Machine-learning estimates, not calculations

[estimated r²SCAN+rVV10] P63/mmc Ti(10-10) on Ibam SiSe2(100) (remark: this method failed a lab check: work of separation): work of separation = 2.49 J/m²
[estimated r²SCAN+rVV10] tetragonal CuBSe₂(110)/orthorhombic SrSi₆N₈(100): work of separation = 0.68 J/m²
[estimated r²SCAN+rVV10] P63/mmc VP(10-10) on I4/mcm CuAl2(110): work of separation = 2.21 J/m²
[estimated r²SCAN+rVV10] C2/m Nb2Se(001) on I41/amd ScVO4(101) (remark: this method failed a lab check: work of separation): work of separation = 1.01 J/m²
[estimated r²SCAN+rVV10] perovskite GdScO₃(110)/orthorhombic LaGaO₃(110): work of separation = 3.19 J/m²
[estimated r²SCAN+rVV10] Pnma MoGe2(001) on P42/mnm MoO2(100): work of separation = 1.69 J/m²
[estimated r²SCAN+rVV10] R-3m PdCoO2(0001) on Pc Ag2ZnSiS4(010) (remark: this method failed a lab check: work of separation): work of separation = 2.21 J/m²
[estimated r²SCAN+rVV10] orthorhombic YGe(111)/orthorhombic NbB(010): work of separation = 3.12 J/m²